compound  space group  theory  phonon cut-off frequency ν_max [cm⁻¹]
Sr3F8  P21/c, monoclinic  ML-r2SCAN+rVV10  469
WMo3Se4O4  C2  ML-r2SCAN+rVV10  717
Hf4CuNi9Bi2O21  P-1, triclinic  ML-DFT-r2SCAN  693
Ca3Mg2Cu2As4  P-3m1, trigonal  ML-DFT-r2SCAN  332
BaCaHN  P2/m, monoclinic  ML-DFT-r2SCAN  778
NaIO2Br2  Cmcm, orthorhombic  ML-DFT-r2SCAN  803
KWBrO6  P312, trigonal  ML-DFT-r2SCAN  855
GaPSe3Te  P1  ML-r2SCAN+rVV10  450